Approximate values from a learned model for materials that may not exist (not first-principles results)

When amorphous Sb82Sr18 oxide is calculated with ML-hybrid DFT (HSE06) (remark: a learned potential made the glass), the estimated gap with tail states is 3.60 eV. When Ge6S8Sb25Te61 glass is calculated with ML-hybrid DFT (HSE06) (remark: a learned potential made the glass), the estimated gap without tail states is 1.26 eV. We ran ML-r²SCAN+D3 on As14Ge26S60 glass (remark: a learned potential made the glass) and found that its estimated gap without tail states is 2.17 eV. We ran ML-hybrid DFT (HSE06) on amorphous As25Sb32Se24Te19 (remark: a learned potential made the glass) and found that its estimated gap without tail states is 1.47 eV.